# ML estimates for known or invented materials (not calculations)

Task: estimate the ML-r2SCAN result for Gd4O5 (Pbca).
Answer: effective hole mass 2.5 m_0

Q: What does ML-r2SCAN+rVV10 give for Cs2BeBr3Cl (Immm)?
A: The effective hole mass is 2.6 m_0.

Q: What does ML-r2SCAN+rVV10 give for Sr2MgH6 (P-3)?
A: The effective hole mass is 0.9 m_0.

Task: estimate the ML-r2SCAN result for YbZnGaO4 (P4322).
Answer: effective hole mass 5 m_0

Q: What does ML-r2SCAN give for Sn2OHF (Cmme)?
A: The effective hole mass is 0.9 m_0.

Q: What does ML-r2SCAN give for Sc3AsO7 (C2221)?
A: The effective hole mass is 1.7 m_0.

Task: estimate the ML-r2SCAN result for CuHfF6 (C2/c).
Answer: effective hole mass 22 m_0

Task: estimate the ML-r2SCAN+U result for Fr2IF6 (I4/mmm).
Answer: effective hole mass 22 m_0

Task: estimate the ML-r2SCAN result for K3Na2NpO6 (C2/m).
Answer: effective hole mass 6 m_0

Q: What does ML-r2SCAN give for Zn5O4F2 (Pmn21)?
A: The effective hole mass is 2.4 m_0.

Q: What does ML-HSE06 with spin-orbit coupling where it matters, averaged at 300 K, over all directions give for MgNiTe2 (Pna21) (carriers: holes)?
A: The avg. mh* at the HSE06 level is 0.9 m_0.

Q: What does ML-r2SCAN give for Sr7Ca7Cr8O38 (C2/m)?
A: The effective hole mass is 10 m_0.

Q: What does ML-r2SCAN give for Ca2Cu2TeF14 (C2)?
A: The effective hole mass is 30 m_0.

Task: estimate the ML-r2SCAN+rVV10 result for Rb2CsVS4 (Fddd).
Answer: effective hole mass 2.4 m_0

Task: estimate the ML-r2SCAN+rVV10 result for Cs2Ge2Se5 (C2/c).
Answer: effective hole mass 4 m_0

Q: What does ML-r2SCAN+rVV10 give for C8H9BrN2O4 (P-1)?
A: The effective hole mass is 8 m_0.

Q: What does ML-r2SCAN give for Sm2Ti3O9 (P63/m)?
A: The effective hole mass is 3.0 m_0.

Q: What does ML-r2SCAN give for Ba12Sr9Ca3W8N32 (P212121)?
A: The effective hole mass is 10 m_0.

Task: estimate the ML-r2SCAN+rVV10 result for CsHg5Br11 (C2/m).
Answer: effective hole mass 2.8 m_0

Q: What does ML-r2SCAN+rVV10 give for KBaScCl6 (P-31c)?
A: The effective hole mass is 10 m_0.

Task: estimate the ML-r2SCAN result for LiY3SiS7 (P63).
Answer: effective hole mass 1.4 m_0

Task: estimate the ML-r2SCAN result for CaCuCrSe3 (P21/m).
Answer: effective hole mass 0.9 m_0

Q: What does ML-r2SCAN+rVV10 give for Cs2Rb3Sb3Se4S10 (Cc)?
A: The effective hole mass is 6 m_0.

Task: estimate the ML-r2SCAN result for Sr7CuPd2O12 (R32).
Answer: effective hole mass 7 m_0

Task: estimate the ML-r2SCAN+rVV10 result for Sc(O2)(OH)·3H2O (Cm).
Answer: effective hole mass 7 m_0

Q: What does ML-r2SCAN+rVV10 give for K10Pu5Bi3Rh2Se20 (C2/m)?
A: The effective hole mass is 9 m_0.

Task: estimate the ML-r2SCAN result for CV2O6(NpO3) (P-43m).
Answer: effective hole mass 13 m_0

Q: What does ML-r2SCAN give for Mn2FeAsO6 (P21/c)?
A: The effective hole mass is 7 m_0.

Q: What does ML-r2SCAN+U+rVV10 give for Al2O2BrCl (P-1)?
A: The effective hole mass is 2.0 m_0.

Q: What does ML-r2SCAN+rVV10 give for K3AlSb2 (Ibam)?
A: The effective hole mass is 1.6 m_0.

Q: What does ML-r2SCAN+rVV10 give for Cs2RbK3H6 (C2/m)?
A: The effective hole mass is 1.3 m_0.

Task: estimate the ML-r2SCAN+rVV10 result for RbCsZn2P2 (P-3m1).
Answer: effective hole mass 0.5 m_0